Learned estimates of DFT results for materials that may not exist (not calculations).

1. double-layer LiAuBr4: ML-r2SCAN+rVV10 (remark: this method failed a lab check) work of separation 0.23 J/m²
2. double-layer VTaI2: ML-r2SCAN+rVV10 (remark: this method failed a lab check) work of separation 0.29 J/m²
3. double-layer PCoTe4: ML-r2SCAN+rVV10 (remark: this method failed a lab check) work of separation 0.39 J/m²
4. bilayer TaSe2I2: ML-r2SCAN+rVV10 (remark: this method failed a lab check) work of separation 0.23 J/m²